Surrogate-model predictions

[ML-predicted r2SCAN+rVV10] P63/mcm Ta5N6(0001) on P63/mmc Cd(0001): work per unit area to separate the interface into two free surfaces = 1.91 J/m2